Learned estimates of DFT results for known or invented materials (not simulated directly):

[ML-r2SCAN+U+rVV10] NaNbCl6 (space group P4_2/m, no. 84): effective hole mass parallel to the ab plane = 6.1 m_e
[ML-r2SCAN+rVV10] Cs2InGaTe4 (space group I-4, no. 82): effective hole mass parallel to the ab plane = 0.85 m_e
[ML-r2SCAN+U] SbAuF6 (space group R-3, no. 148): effective hole mass parallel to the ab plane = 8.0 m_e
[ML-r2SCAN+rVV10] SnSb4Se7 (space group P-3m1, no. 164): effective hole mass parallel to the ab plane = 0.256 m_e